# Estimates from a network trained on simulations for known or invented materials

1. Sr₆YRhB₆O₁₈ [R-3], substitutional Cl on the O site (Cl_{O}): ML-HSE06 (remark: further charges may be stable) (+/0) defect level above the top of the valence band 2.94 eV
2. cubic CaO(100)/rhombohedral SrZrN₂(10-14), lattice match 2: ML-r2SCAN+rVV10 with HSE06 band edges E_v(CaO) - E_v(SrZrN₂) -2.15 eV
3. Ga₂GeO₄ [Ama2], (010)-oriented surface, from the bulk band edges: ML-HSE06 ionization energy 7.40 eV
4. HgTe₃ [Im-3m]: ML-r2SCAN+rVV10 formation enthalpy 0.01 eV atom⁻¹
5. TiSe (titanium monoselenide) [Pnma], (100)-oriented surface: ML-r²SCAN E_vac − E_F 4.44 eV
6. GdMo2SbO9 [C2/c]: ML-r²SCAN electron effective mass 3.0 mₑ
7. Y₂MgO₄ [Pnma]: ML-HSEsol electronic dielectric constant 3.36
8. amorphous Hf52Al48 oxynitride with 28% N: ML-r2SCAN+rVV10 (remark: a learned potential made the glass) E_form -2.90 eV atom⁻¹
9. Al-Ba-O-N glass (cation ratio Al:Ba = 59:41, N/(N+O) = 0.47): ML-r2SCAN+rVV10 (remark: a learned potential made the glass) Young's modulus 79 GPa
10. α-SnWO₄(010)/fluorite CaF₂(111) stack: ML-r2SCAN+rVV10 (remark: this method failed a lab check) ideal work of separation 0.27 J m⁻²
11. junction between GaP and InP grown on InP(001): ML-HSE06 + SOC (remark: this method failed a lab check) E_v(GaP) - E_v(InP) 0.40 eV
12. CuAu(101)/MgB₂(10−11) interface: ML-r2SCAN+rVV10 (remark: this method failed a lab check) ideal work of separation 2.56 J m⁻²
13. Si-Ca-O-N glass (cation ratio Si:Ca = 96:4, N/(N+O) = 0.18): ML-r²SCAN (remark: a learned potential made the glass) static relative permittivity ε_r 4.93
14. PdSn₄ on a c-BN(001) substrate: ML-r2SCAN with HSE06 band edges (remark: this method failed a lab check) barrier height Φ_Bn 3.27 eV
15. Lu₂CaS₄ [I-42d]: ML-HSE06 electronic dielectric constant 6.22
16. cubic YZn(110)/cubic NiAl(110) stack: ML-r2SCAN+rVV10 (remark: this method failed a lab check) ideal work of separation 2.87 J m⁻²